Machine-learning estimates for materials that may not exist (not calculations):

When TiCsF3 (Fm-3m, cubic) is calculated with ML-r²SCAN+SOC, the valence-band spin splitting is 0.00 meV.